Values estimated by a neural network for known or invented materials (not simulated directly)

Calculations on Ba7LaMg8Ag8Sb16 (P1) with ML-hybrid DFT (HSE06) yield a predicted E_gap of 0.0 eV.
Calculations on monoclinic CeO10Sc5Zn (No. 14) with ML-hybrid DFT (HSE06) yield a predicted E_gap of 2.9 eV.
Calculations on amorphous Al–As–Te–S (11 at.% Al, 25 at.% As, 53 at.% Te and 11 at.% S) with an ML model of a learned potential yield a density ρ of 5.0 g/cm³.
Calculations on hexagonal CrMo2O12Sr3 (No. 173) with ML-DFT (r2SCAN) yield a conduction-band effective mass of 17 m_0.
With ML-r2SCAN with HSE06 band edges, we obtain for the Zn_{Cu} defect in orthorhombic BaCu2GeS4 (No. 23) (remark: further charges may be stable) a (+1/0) donor level above the valence band of 1.4 eV.
Calculations on a Re(0001) (P6_3/mmc)/Sr3V2O8(01-15) (R-3m) Schottky contact with ML-r2SCAN+rVV10 with HSE06 band edges (remark: this method failed a lab check) yield an electron injection barrier of 0.9 eV.
Calculations on amorphous Si-Sr-Y-O-N (cation ratio Si:Sr:Y = 77:13:10, N/(N+O) = 0.26) with an ML model of a learned potential yield a density ρ of 3.1 g/cm³.
With ML-r2SCAN+D3, we obtain for amorphous Ga–Se (12 at.% Ga and 88 at.% Se) (remark: a learned potential made the glass) an E_form of -0.1 eV/atom.
With ML-r2SCAN+rVV10, we obtain for the monoclinic BaPbS4Si(001) surface (No. 11) a valence band maximum below the vacuum level of 5.0 eV.
Calculations on the a-Ti0.7Hf0.3O2–ML WSe2 interface with ML-r2SCAN with hybrid band edges (remark: a learned potential made the glass; this method failed a lab check) yield a CBO (insulator relative to the semiconductor) of 0.0 eV.
Calculations on amorphous Ge24Si45Te20Se11 with ML-r2SCAN+rVV10 (remark: a learned potential made the glass) yield a modulus of elasticity of 54 GPa.
With ML-DFT (r2SCAN), we obtain for the orthorhombic Al4MgN3Sr(100) surface (No. 63) a WF of 3.2 eV.
With ML-r2SCAN+rVV10, we obtain for amorphous Ga67Zn20In13 oxide (remark: a learned potential made the glass) an E_form of -1.9 eV/atom.
With ML-r2SCAN+rVV10 with HSE06 band edges, we obtain for a Nb(110) (Im-3m)/ScPtSb(110) (F-43m) Schottky contact (remark: this method failed a lab check) an electron injection barrier of 0.7 eV.
With ML-hybrid DFT (HSE06), we obtain for Co on Al's site in MgTiIrAl (F-43m) (remark: further charges may be stable) a (0/−1) acceptor level above the valence band of 0.2 eV.
With ML-r2SCAN+rVV10 with HSE06 band edges, we obtain for the interface between Fe(110) and fluorite-type CeO2(111) an electron injection barrier of 0.7 eV.
Calculations on YZn on SiGe(001) with ML-r2SCAN with HSE06 band edges (remark: this method failed a lab check) yield an electron injection barrier of 0.3 eV.
Calculations on the monoclinic Ag3O2Rb(10-1) surface (No. 12) with ML-r2SCAN+rVV10 yield a valence band maximum below the vacuum level of 4.1 eV.
Calculations on an Al(100) (Fm-3m)/YF3(100) (Pm-3m) Schottky contact with ML-r2SCAN+rVV10 with HSE06 band edges (remark: this method failed a lab check) yield an electron injection barrier of 2.4 eV.
With ML-r2SCAN+rVV10 with HSE06 band edges, we obtain for ML PbI2/Au(110) (remark: this method failed a lab check) an electron injection barrier of 0.1 eV.
Calculations on triclinic AlCd2HgNb2Zn2 (No. 2) with ML-r2SCAN+rVV10, from the Fermi surface yield a mean plasma energy ħω_p of 3.8 eV.
Calculations on the interface between Y(0001) and Al2O3(01−12) (corundum type) with ML-r2SCAN+rVV10 with HSE06 band edges yield an electron injection barrier of 3.0 eV.
Calculations on trigonal CoRuSb2 (No. 164) with ML-r2SCAN, quasi-harmonic to first order yield an αV/3 at room temperature (r2SCAN) of 10 ×10⁻⁶ K⁻¹.
With ML-r2SCAN+rVV10 with HSE06 band edges, we obtain for CaMg2As2(0001) (P-3m1) on InSe(0001) (P6_3/mmc) a valence band lineup (film measured from the substrate) of 1.5 eV.
With ML-hybrid DFT (HSE06), we obtain for CaPd4O8 (R-3m) a predicted E_gap of 1.0 eV.
With ML-hybrid DFT (HSE06), we obtain for the (001) surface of Mg2HgCdTe4 (I-42m) (from the bulk band edges) a valence band maximum below the vacuum level of 6.2 eV.
With ML-r2SCAN+rVV10, we obtain for K2GdScS4 (P2/m) (at 300 K) a phonon thermal conductivity of the isotopically pure crystal of 4 W/(m K).
Calculations on the neutral Vac_{Ti} defect in orthorhombic Al2Pt3Ti (No. 47) (Ti-rich) with ML-DFT (r2SCAN) yield a formation energy of 1.8 eV.
With ML-DFT (r2SCAN), we obtain for a ZrGa2 contact on InGaP2(110) an interface energy per unit area of 0.7 J m-2.
With ML-DFT (r2SCAN), we obtain for cubic InMoY3 (No. 221) a shear modulus of 34 GPa.
Calculations on Ibam Ba2ZnSb2(011) on I-42d CuGaSe2(101) with ML-r2SCAN+rVV10 (remark: this method failed a lab check) yield an interface separation energy of 0.8 J m-2.
Calculations on triclinic Br3CsI5PSr5 (No. 2) with ML-r2SCAN+rVV10 yield an effective hole mass of 4 m_0.